Estimated by a model fitted to DFT

Crystal; Case; Functional; Remark; Location of ε(+2/+1) above the valence band edge [eV]
polar orthorhombic HfO2; Ni interstitial and the Ba_Hf substitutional defect side by side; ML-predicted HSE06; shallow levels aren't counted; 1.47